Predictions of a model fitted to DFT

With ML-HSE06, we obtain for orthorhombic NaGaSb4 (space group Pnma) a predicted band gap of 0.6 eV.

With ML-r²SCAN, we obtain for Al4Ge3O12 (space group Pmma) a lattice contribution to the thermal conductivity at room temperature (directional average, single isotope per element, r2SCAN + BTE) of 23 W m⁻¹ K⁻¹.

With ML-r²SCAN+rVV10 with HSE06 band edges, we obtain for K(110) on SiO2(111) (α-cristobalite structure) an electron injection barrier of 2.6 eV.

Calculations on orthorhombic CdMgP4 (space group C222_1) with ML-HSEsol yield a static εr of 11.

Calculations on amorphous Ti0.42Nb0.33Ta0.25Ox with ML-r²SCAN+rVV10 (remark: a learned potential made the glass) yield a formation energy of -3.1 eV/atom.

Calculations on Hf on Sc's site in Sc4Hf3O12 (space group P-1) (in the growth that favours it most) with ML-r²SCAN with HSE06 band edges (remark: further charges may be stable) yield a defect formation energy at mid-gap of -1.7 eV.

With ML-r²SCAN+rVV10 with HSE06 band edges, we obtain for TiO2(100) [P4_2/mnm] on top of rhombohedral RbPrSe2(10-11), fit 2 (remark: 4f levels left out) a valence band offset (TiO2 relative to RbPrSe2) of -2.2 eV.

With ML-r²SCAN, we obtain for Zn in Ag at 450 K a Gibbs free energy of grain boundary segregation of -0.1 eV.